{"compound": "MgSe0.625Te0.375/Al0.125Ga0.875Sb on InP(001)", "method": "ML-HSE06 + SOC", "remark": "this method failed a lab check", "valence-band offset (first layer minus the second layer) [eV]": -1.8}
{"compound": "ZrTaN₂", "space_group": "Pnma, #62", "method": "ML-r2SCAN", "E_f [eV atom⁻¹]": -1.6}
{"compound": "PbCdRu₂O₇", "space_group": "Imma, #74", "method": "ML-r2SCAN", "E_f [eV atom⁻¹]": -1.2}
{"compound": "CaGe₂S₄", "space_group": "Pnma, #62", "system": "Cr atom occupying a Ca lattice site", "method": "ML-DD-RSH-CAM", "remark": "further charges may be stable", "(0/-1) charge transition level above the VBM [eV]": 2.2}
{"compound": "Sr3Zn5Se2O6", "space_group": "R3", "system": "(11-20) surface", "method": "ML-r2SCAN", "surface formation energy [J m-2]": 0.8}
{"compound": "Al0.1875Ga0.8125As0.3125Sb0.6875/Ga0.5625Al0.4375As on GaAs0.625Sb0.375(110)", "method": "ML-HSE06 + SOC", "remark": "this method failed a lab check", "conduction-band offset (second layer minus the first layer) [eV]": -0.2}
{"compound": "amorphous S₆₂Se₁₈Sb₁₂As₄Si₄", "method": "an ML model of a learned potential", "density ρ [g/cm³]": 3.1}
{"compound": "amorphous B46Si39Co15 oxide", "method": "ML-r2SCAN+rVV10", "remark": "a learned potential made the glass", "formation energy [eV atom⁻¹]": -2.6}
{"compound": "TbCrIn₃SbMo₅S₁₂", "space_group": "Pc, #7", "system": "interstitial I atom", "method": "an ML model of the study of a defect (r2SCAN+rVV10, against HSE06's band edges)", "remark": "further charges may be stable", "ΔEf of the defect at midgap under optimal growth conditions for its formation [eV]": 3.5}
{"compound": "Li₃CuGe₄Sb₄Te₄(10-14) surface", "space_group": "R3m, #160", "method": "an ML model of the study of adsorption in HSE06 (starting from r2SCAN+rVV10's structures)", "energy of adsorption of COOH from the Heyd–Scuseria–Ernzerhof (HSE06) functional [eV]": -0.7}
{"compound": "BiSb₃Te₆", "space_group": "Cm, #8", "system": "interstitial Ne atom, growth conditions most conducive to defect formation", "method": "ML-r2SCAN+rVV10 with HSE06 band edges", "remark": "further charges may be stable", "midgap formation energy [eV]": 1.4}
{"compound": "BaSr₂O₃", "space_group": "P-3m1, #164", "system": "Cl atom occupying an O lattice site", "method": "ML-HSE06", "remark": "further charges may be stable", "(+1/0) charge transition level above the VBM [eV]": 4.2}
{"compound": "La₄P₃O₄(122) surface", "space_group": "Amm2, #38", "method": "ML-r2SCAN", "electron work function [eV]": 3.2}
{"compound": "amorphous SiO₂/HfO₂ stack with an oxide layer whose cations are 75% zirconium and 25% rubidium", "method": "ML-r2SCAN", "remark": "a learned potential made the glass; this method failed a lab check; the HfO2 is largely crystalline", "threshold voltage shift [V]": -0.67}
{"compound": "P-62m TaN(11-20) on R3m SnTe(11-20)", "method": "ML-r2SCAN+rVV10 with HSE06 band edges", "remark": "this method failed a lab check", "n-SBH [eV]": 0.7}
{"compound": "La₆In₂NF(111) surface", "space_group": "Fm-3m, #225", "method": "an ML model of the study of adsorption in HSE06 (starting from r2SCAN's structures)", "energy of adsorption of H₂O from the Heyd–Scuseria–Ernzerhof (HSE06) functional [eV]": -0.9}